## Cs2SrU3S8 in R3m
ML-r2SCAN+rVV10 and r2SCAN results
largest energy harvesting figure of merit e31,f²/ε: 0.53 GPa

## Al₇Ga₃FeRh₈ in P1̄
ML-r²SCAN results
highest spin moment in any atom-centred sphere: 2.55 μB

## BaGeN₂ in I4̄2d
ML-HSE results
estimated direct band gap with SOC: 3.79 eV

## Sc₄InS₂ in Cmcm
ML-r²SCAN results
elastic tensor component C13: 57 GPa